AlCuTe2 (I-42d), (116)-oriented surface; ML-r²SCAN; ionization potential (IP): 5.07 eV
AlInTeSe (R3m), (11-20)-oriented surface; ML-r²SCAN+rVV10; ionization potential (IP): 5.24 eV
C26H40P2 (P-1), (10-1)-oriented surface; ML-r²SCAN+rVV10; ionization potential (IP): 4.58 eV
Ba24Zr5MoS36 (P-3), (210) surface; ML-r²SCAN; ionization potential (IP): 3.46 eV
Cs3BrCl2 (P-3m1), (10-12)-oriented surface; ML-r²SCAN; ionization potential (IP): 5.69 eV
CuKS2 (Pnnm), (010)-oriented surface; ML-r²SCAN+rVV10; ionization potential (IP): 3.96 eV
Sn2Cu3Si3P6 (I-43m), (110)-oriented surface; ML-GGA-PBEsol; ionization potential (IP): 5.00 eV
Al2CaO4 (P6322), (21-30)-oriented surface; ML-r²SCAN+rVV10; ionization potential (IP): 5.70 eV